Estimates, from a fitted model

Each compound, then its ML-estimated thermal conductivity [W/(m K)]
CrCoSb, 6.3
Te2RhO5, 2.9
Cu3NbS3.79Se0.21 (P-43m), 3.5
Al0.2Ni0.8, 42
NbBr4Te4O, 0.72
Sm2Mg2GeO7, 2.8
Li0.71Ag0.29InSe2, 1.7
Cu3NbS2.3Se1.7, 2.8
Al0.39Ga0.61As, 13
SrFPbBiSe3, 0.67
Cd2GeAs3 (C2/m), 2.1
Ag3Sb3Mo4W2S18, 1.4
Cs4W2Cl10O (I4/mmm), 0.69
Na3NdCl6, 1.0
Ni2Co12P7, 3.3
NbNiTi, 12
Mo0.7W0.3Se2, 24
Rb3PdI7, 0.54
Ca4SmGa3S10, 1.1
Te3InSn, 0.56
Ta3MnSe6, 2.9
SrPdCl4, 1.2
MgSe9, 0.9
Hf2Au2O7, 5.1
CsYF4, 1.9
TiAg4O4, 1.0
La3Tl3Ag3BiSe9, 0.41
RbYTeO, 1.9
InO2Rb, 4.2
Pr2BaZr3O10, 1.6
SrAg2SnSe4 (I222), 0.51
Cs2YbLuF8, 1.7